Estimates, from a fitted model

# ML-estimated compression modulus [GPa]
ZnNi3In6S13 is 58
SmSe1.8S1.2 is 49
Nb2Ni is 200
Mn35B15N2 is 220
LaCrAs3 is 100
Ti6AlSiSe4 is 120
YHf2 is 74
CoAsO4 is 61
Be3Al1.98Cr0.02Si6O18 is 180
CaAl2Ge2O8 (C2/c) is 90
strontium fluorotitanate is 46
Y2Mn2S7 is 65
FeRu4 is 280
NaCr(TiO3)2 is 140
Ti3O2 (R-3m) is 200
Zn0.81Fe0.19Se (F-43m) is 60